Estimates for ideal, clean interfaces

{"formula": "hexagonal Nb₃S₄ (101̄0)/rhombohedral Ni₃Se₂ (112̄0) junction", "xc": "ML-predicted r2SCAN+rVV10", "work of separation per unit area [J/m2]": 2.1}
{"formula": "hexagonal WC (101̄1)/orthorhombic Cu₂HgSiSe₄ (010) junction", "xc": "ML-predicted r2SCAN+rVV10", "remark": "this method failed a lab check: work of separation", "work of separation per unit area [J/m2]": 1.84}